# Values estimated by a neural network (not simulated directly)

According to ML-r2SCAN, BaAu2Ge [Cmcm] has a root mean square (RMS) electron velocity on the Fermi surface of 5.47 ×10⁵ m/s.
According to ML-r2SCAN, Sr2Rh3P3 [Immm] has a root mean square (RMS) electron velocity on the Fermi surface of 3.95 ×10⁵ m/s.
At the ML-r2SCAN level, InHf2Nb3 [Immm] shows a root mean square (RMS) electron velocity on the Fermi surface of 2.97 ×10⁵ m/s.
According to ML-r2SCAN, HfMn2 [Cmcm] has a root mean square (RMS) electron velocity on the Fermi surface of 2.19 ×10⁵ m/s.
At the ML-r2SCAN level, Ca3Ag4 [C2/m] shows a root mean square (RMS) electron velocity on the Fermi surface of 6.13 ×10⁵ m/s.
At the ML-r2SCAN level, Sr2AgGe2Si [Fmmm] shows a root mean square (RMS) electron velocity on the Fermi surface of 4.26 ×10⁵ m/s.
According to ML-r2SCAN+rVV10, Sc6P2SeS3 [C2/m] has a root mean square (RMS) electron velocity on the Fermi surface of 5.25 ×10⁵ m/s.
According to ML-r2SCAN, SrHfY4Ga2 [P-6m2] has a root mean square (RMS) electron velocity on the Fermi surface of 2.59 ×10⁵ m/s.